Surrogate-model predictions

formula	functional	remark	work of separation [J m-2]
hexagonal VB₂(101̄2) on monoclinic HgCdO₂(010)	ML-estimated r2SCAN+rVV10	this method failed a lab check: work of separation	3.24
tetragonal Sn(101) on hexagonal Hf₂S(0001)	ML-estimated r2SCAN+rVV10	-	3.24
P6/mmm YSi2(10-11) on Fd-3m TiW(111) [bcc (111)]	ML-estimated r2SCAN+rVV10	-	3.68
Fm-3m Fe3Al(110) on Pm-3m YAg(110)	ML-estimated r2SCAN+rVV10	-	2.73
rhombohedral B₁₃C₂(011̄5) on hexagonal SrPd₅(112̄1)	ML-estimated r2SCAN+rVV10	-	3.38
α2-Ti₃Al(0001) on orthorhombic Ca₂SnO₄(010)	ML-estimated r2SCAN+rVV10	this method failed a lab check: work of separation	4.21
Li(110) in contact with B-terminated NbB₂(0001)	ML-estimated r2SCAN+rVV10	this method has passed no lab check, and failed one on pairs that react	3.82
1T-PtTe₂(0001) on tetragonal BaO₂(110)	ML-estimated r2SCAN+rVV10	this method failed a lab check: work of separation	0.35
orthorhombic OsP₂(010) on trigonal GeO₂(101̄0)	ML-estimated r2SCAN+rVV10	-	2.24
tetragonal Mn₂Au(110) on rhombohedral PdCoO₂(011̄5)	ML-estimated r2SCAN+rVV10	-	2.89
Fm-3m RbI(100) on R-3c LaAlO3(10-14)	ML-estimated r2SCAN+rVV10	-	0.37
B2 TiTc(100) on orthorhombic RuSb₂(110)	ML-estimated r2SCAN+rVV10	this method failed a lab check: work of separation	3.35
cubic TiC(100) on cubic ScSb(100)	ML-estimated r2SCAN+rVV10	-	1.5
C15 YRh₂(110) on hexagonal TaB₂(101̄1)	ML-estimated r2SCAN+rVV10	-	3.62
Im-3m W(110) on Pm-3n Nb3Te(111)	ML-estimated r2SCAN+rVV10	-	4.25
hexagonal Hf₃Al₃C₅(0001) on rhombohedral CaCO₃(101̄1)	ML-estimated r2SCAN+rVV10	this method failed a lab check: work of separation	1.11
fcc Ni(110) on cubic CoAl(110)	ML-estimated r2SCAN+rVV10	-	4.2
cubic Ni₃Ge(100) on monoclinic LuNbO₄(110)	ML-estimated r2SCAN+rVV10	this method failed a lab check: work of separation	1.58
cubic LaSe(100) on orthorhombic PtGe₂(110)	ML-estimated r2SCAN+rVV10	-	1.65
orthorhombic CaAg(010) on orthorhombic Pt₃Ge₂(100)	ML-estimated r2SCAN+rVV10	-	2.87
rock-salt TmN(100) on trigonal BaZnO₂(011̄2)	ML-estimated r2SCAN+rVV10	-	0.98
P4/mbm Nb3B2(110) on Cmcm FeAl6(100)	ML-estimated r2SCAN+rVV10	-	3.71
Rh(111) on Na2O(111) (antifluorite structure)	ML-estimated r2SCAN+rVV10	this method failed a lab check: a work of adhesion's change between two substrates	0.62
cubic Mo₃Ge(100) on rhombohedral Bi₂Se₃(0001)	ML-estimated r2SCAN+rVV10	this method failed a lab check: work of separation	2.33